The following values are all machine-learning estimates of the named functional's results, rather than calculations or measurements. Some random noise has been added.

ML-HSE pairing energy for neutral pair from neutral constituents (isolated defects minus complex) for an interstitial platinum atom next to an interstitial sodium atom in α-germanium: 1.2 eV.
The short answer is that the ML-r²SCAN interface segregation energy for an interstitial vanadium atom at the interface between a-Y2O3 and Si(001) (remark: an idealized interface; a learned potential made the glass) is -0.3 eV.
The ML-r²SCAN value of the segregation energy (negative when the best interface site is more stable than a site inside the semiconductor) for one Zn atom in place of a host Si atom located at the Si(111)/Nb3Ge boundary (remark: an idealized interface) is about -1.65 eV.
ML-HSE | the complex formed by a Cl interstitial defect and a Na interstitial defect (Cl(i)–Na(i)) in cubic zinc sulphide | E_bind (neutral defects, isolated defects minus complex) | about 3.1 eV
For the binding energy (positive if they attract) (between neutral defects) of S on Ge's site next to Sb on Si's site in zinc-blende SiGe (F-43m, an ordered alloy), ML-HSE yields 1.32 eV.
System: interstitial Ag next to interstitial N in zinc-blende SiGe (F-43m, an ordered alloy); functional: ML-HSE; pairing energy for neutral defects (> 0 is attractive): 1.5 eV.
Within the ML-r²SCAN approximation, the best-site segregation energy (interface minus semiconductor interior) for an interstitial Pt atom at the plane of contact between RhO2 (relaxed from COD 1538934) and SiGe(001) (remark: an idealized interface) takes the value -1.8 eV.
Note on a nearest-neighbor Na_i–W_i pair in zinc-blende Si0.5Ge0.5 (F-43m, an ordered alloy): complex binding energy (neutral defects, isolated defects minus complex) with ML-HSE is about 0.7 eV.
For the complex formed when a single vanadium interstitial joins a complex of one vacancy and one S on adjoining lattice sites in diamond cubic Si (Fd-3m), we find the ML-HSE interstitial binding energy (relative to the existing neutral cluster and a distant neutral interstitial, positive if bound) to be 3.0 eV.
Based on ML-r²SCAN, the energy of segregation (dopant at the optimal interface site minus dopant in the semiconductor) for an interstitial Ta atom at the junction of NiGe and Si(111) (remark: an idealized interface) is estimated at -2.2 eV.
As for O on Ge's site next to interstitial Hf in diamond-cubic Ge (Fd-3m), the Eb (neutral pair from neutral constituents, isolated defects minus complex) with ML-HSE comes out at 3.2 eV.
The association energy for neutral pair from neutral constituents (positive means attraction) that ML-HSE assigns to the vacancy–Ru complex (VSi–RuSi) in 4H-SiC is 1.6 eV.
